Machine-learning estimates, not calculations

## orthorhombic ScAlN$_{2}$(010) [wurtzite (10-10)] deposited on rhombohedral CaPdF$_{6}$(01$\bar{1}$2)
ML-r2SCAN+rVV10 results
interfacial work of separation: 2.5 J/m2

## hexagonal NbSi$_{2}$(10$\bar{1}$0) deposited on tetragonal Pt$_{2}$Si(112)
ML-r2SCAN+rVV10 results
interfacial work of separation: 3.12 J/m2

## P63/mmc Co(10-10) on C2/m Hf2Te(001)
ML-r2SCAN+rVV10 results
interfacial work of separation: 2.09 J/m2

## cubic Si(111) deposited on orthorhombic Mg$_{2}$SiO$_{4}$(100)
ML-r2SCAN+rVV10 results
interfacial work of separation: 1.16 J/m2

## D88 Ti$_{5}$Si$_{3}$(10$\bar{1}$0) deposited on cubic YIr$_{2}$(110)
ML-r2SCAN+rVV10 results
interfacial work of separation: 5.74 J/m2

## A15 Nb$_{3}$Au(110) deposited on t-HfO$_{2}$(001)
ML-r2SCAN+rVV10 results
remark: this method failed a lab check: work of separation
interfacial work of separation: 2.69 J/m2

## P21/m HfS3(001) on P3221 SiO2(01-11)
ML-r2SCAN+rVV10 results
interfacial work of separation: 0.18 J/m2

## hexagonal Zr(0001) deposited on cubic Ti$_{2}$C(110)
ML-r2SCAN+rVV10 results
interfacial work of separation: 4.35 J/m2

## hexagonal close-packed Lu(0001) deposited on monoclinic Cu$_{2}$SiS$_{3}$(010)
ML-r2SCAN+rVV10 results
remark: this method failed a lab check: work of separation
interfacial work of separation: 2.76 J/m2

## hexagonal Nb$_{2}$GaC(10$\bar{1}$0) deposited on B2 ThTe(110)
ML-r2SCAN+rVV10 results
interfacial work of separation: 1.74 J/m2

## Sr(111)/corundum-structured Ga$_{2}$O$_{3}$(11$\bar{2}$0) stack
ML-r2SCAN+rVV10 results
remark: this method failed a lab check: a work of adhesion's change between two substrates
interfacial work of separation: 2.41 J/m2

## α-W(111) deposited on orthorhombic WP$_{2}$(010)
ML-r2SCAN+rVV10 results
interfacial work of separation: 3.71 J/m2